Approximate values: calculated results with some random noise added.

We report the approximate HSE06 association energy (neutral defects, > 0 is attractive) for a substitutional tin impurity adjacent to iron in an interstitial position in c-Si as about 0.40 eV.
What does approximate HSE06 give for the association energy (neutral defects, > 0 is attractive) of beryllium incorporated on the silicon sublattice adjacent to hydrogen in an interstitial position in 4H-SiC (P63mc)? about 3.91 eV.
The association energy (neutral defects, > 0 is attractive) that approximate HSE06 assigns to aluminum incorporated on the scandium sublattice adjacent to an oxygen vacancy in cubic Sc2O3 is about -0.1 eV.
The approximate HSE06 number for the association energy (neutral defects, > 0 is attractive) of a vacancy of Te next to a vacancy of Zn in ZnTe (F-43m) (remark: v_Te can rearrange into a lower defect) is 3.30 eV.
The association energy (neutral defects, > 0 is attractive) for a substitutional boron impurity adjacent to a substitutional boron impurity in cubic diamond (C), according to approximate HSE06, is 1.5 eV.
With approximate HSE06, the association energy (neutral defects, > 0 is attractive) for calcium incorporated on the gallium sublattice adjacent to zinc incorporated on the gallium sublattice in α-GaN is 0.86 eV.
